In place of calculations or measurements, all entries below give a machine-learned model's estimate of what the named method would yield. Some random noise has been added.

Based on surrogate HSE06, the binding energy (neutral pair relative to its separate neutral parts, positive if bound) for Pd at an interstitial site and one In atom in place of a host Si atom on neighbouring sites in SiGe (F-43m) is estimated at 0.79 eV.
The entry for germanium containing substitutional Cd and Co at an interstitial site as nearest neighbours (remark: all defects neutral) records the surrogate HSE06 binding energy as about 1.2 eV.
Evaluating the pair binding energy (energy of the isolated neutral defects minus that of the neutral pair) for the S_Si substitutional defect immediately neighbouring Ca at a site normally held by Si in SiGe with surrogate HSE06 gives about 2.2 eV.
For the association energy (energy released on pairing, with all species neutral) of the Sc interstitial and a single Ta interstitial on neighbouring sites in SiGe (F-43m), surrogate HSE06 yields about 1.9 eV.
For a system consisting of the vacancy-dopant cluster P4V in Ge after capturing the Fe interstitial, the surrogate HSE06 neutral-interstitial binding energy is 4.0 eV.
The entry for a single Se atom replacing Ge immediately neighbouring Sn occupying one Ge site in Ge records the surrogate HSE06 neutral-pair binding energy (positive when the pair is more stable than its separate neutral parts) as 0.5 eV.
Method: surrogate HSE06; property: neutral binding energy (referenced to the two isolated neutral defects, positive if pairing is favoured); structure: the nearest-neighbour configuration of one Ga atom in place of a host Si atom and a single Mn interstitial in SiGe; value: about 1.4 eV.
We consider an interstitial O atom paired with a single Li interstitial at nearest-neighbour distance in SiGe, for which the surrogate HSE06 pair binding energy (neutral charge states, negative if unbound) is about 1.2 eV.
For the pair stabilization energy (energy saved by combining two neutral defects into a neutral complex) for the product of one Cu atom in an interstitial position falling into an empty Si lattice site in SiGe, ordered as zinc blende (the real alloy is random), the surrogate HSE06 value is 3.0 eV.
This section concerns substitutional Cr on the Si site and substitutional vanadium on the Si site on neighbouring sites in SiGe (F-43m) (remark: all defects neutral), whose pairwise binding energy in surrogate HSE06 is 0.9 eV.
What does surrogate HSE06 give for the pair binding energy of an interstitial Mn atom immediately neighbouring the O interstitial in silicon (remark: all defects neutral)? 0.8 eV.
